compound; space group; system; method; surface energy per unit area [J/m^2]
Zn4Ni5Cu5; Cmcm; (010) surface; ML-r2SCAN; 1.65
ZrRh5; P-62m; (10-10) facet; ML-LDA; 2.59
Tl2USnSe4; P2/m; (001) surface; ML-r2SCAN; 0.18
Pt6InSb; P4/mmm; (100) facet; ML-r2SCAN; 1.47
Ga(OH)3; R-3; (10-17) facet; ML-r2SCAN; 0.61
Ba3As4; Fdd2; (110) facet; ML-r2SCAN; 0.49
Yb2Ce2SnS3O6; P212121; (010) surface; ML-r2SCAN+rVV10; 0.99
Dy2Y3NbN6; R3m; (10-14) facet; ML-r2SCAN; 1.25
Zr4PdZn; F-43m; (100) facet; ML-r2SCAN; 1.82
lithium indium selenide (LiInSe2); I-42d; (101) facet; ML-r2SCAN+rVV10; 0.61
RbBi2SbO2I6; C2; (20-1) facet; ML-r2SCAN+rVV10; 0.18
Lu2MnSn2; C2/m; (110) surface; ML-r2SCAN; 1.16
Li7MgAu4Ge4; P-43m; (111) facet; ML-PBEsol; 0.77
Y4Mg5Co2; P2/m; (100) surface; ML-r2SCAN; 0.83
Cu2Ti3O7; P21/c; (001) facet; ML-r2SCAN; 0.74
LaRuSi3; I4mm; (112) facet; ML-r2SCAN; 1.39